Properties predicted by machine learning for known or invented materials.

ZnBe4Se5 (space group C2), Li on Be's site | ML-r2SCAN+rVV10, against HSE06's band edges | defect's deepest level, from the nearer band edge: 0.408 eV